{"compound": "amorphous S₀.₇₅Se₀.₁₃Ge₀.₁₂", "method": "ML-r2SCAN+rVV10", "remark": "a learned potential made the glass", "Young's modulus of elasticity [GPa]": 10.6}
{"compound": "amorphous Ga11Ge3Sb4Ta82", "method": "ML-r2SCAN+rVV10", "remark": "a learned potential made the glass", "Young's modulus of elasticity [GPa]": 146}
{"compound": "amorphous Nb₀.₅₄In₀.₂₆Sn₀.₂O₂.₁₄", "method": "ML-r2SCAN+rVV10", "remark": "a learned potential made the glass", "Young's modulus of elasticity [GPa]": 91}
{"compound": "amorphous In55Si28Ge17 oxide", "method": "ML-r2SCAN+rVV10", "remark": "a learned potential made the glass", "Young's modulus of elasticity [GPa]": 87}
{"compound": "amorphous In₀.₇₂Si₀.₂Ca₀.₀₈O₁.₅₆", "method": "ML-r2SCAN+rVV10", "remark": "a learned potential made the glass", "Young's modulus of elasticity [GPa]": 96}
{"compound": "amorphous P65Se28Al7 oxide", "method": "ML-r2SCAN+rVV10", "remark": "a learned potential made the glass", "Young's modulus of elasticity [GPa]": 49.7}
{"compound": "amorphous P₀.₆₉Pb₀.₃₁O₂.₀₃", "method": "ML-r2SCAN+rVV10", "remark": "a learned potential made the glass", "Young's modulus of elasticity [GPa]": 39.9}
{"compound": "amorphous Cu₀.₃₇Nb₀.₃₅B₀.₂₈", "method": "ML-DFT-r2SCAN", "remark": "a learned potential made the glass; the modulus is about 15% above a fully relaxed glass's", "Young's modulus of elasticity [GPa]": 166}
{"compound": "amorphous Si71B21Ca8 oxynitride with 30% N", "method": "ML-r2SCAN+rVV10", "remark": "a learned potential made the glass", "Young's modulus of elasticity [GPa]": 93}
{"compound": "amorphous Ti84Ir16 oxide", "method": "ML-r2SCAN+rVV10", "remark": "a learned potential made the glass", "Young's modulus of elasticity [GPa]": 117}
{"compound": "amorphous Ti15Te58S27", "method": "ML-r2SCAN+rVV10", "remark": "a learned potential made the glass", "Young's modulus of elasticity [GPa]": 23.2}
{"compound": "amorphous Bi₀.₄₁Sb₀.₃₂Se₀.₂₇", "method": "ML-r2SCAN+rVV10", "remark": "a learned potential made the glass", "Young's modulus of elasticity [GPa]": 29.0}
{"compound": "amorphous Zr₀.₅₆Ta₀.₂₇Ga₀.₁₇O₂.₀₅", "method": "ML-r2SCAN+rVV10", "remark": "a learned potential made the glass", "Young's modulus of elasticity [GPa]": 121}
{"compound": "amorphous Ti62B38 oxide", "method": "ML-r2SCAN+rVV10", "remark": "a learned potential made the glass", "Young's modulus of elasticity [GPa]": 89}
{"compound": "amorphous Co₀.₇₃Zr₀.₁₉N₀.₀₈", "method": "ML-DFT-r2SCAN", "remark": "a learned potential made the glass; the modulus is about 15% above a fully relaxed glass's", "Young's modulus of elasticity [GPa]": 139}
{"compound": "amorphous Te₀.₆₇Sb₀.₂₆As₀.₀₇", "method": "ML-r2SCAN+rVV10", "remark": "a learned potential made the glass", "Young's modulus of elasticity [GPa]": 20.7}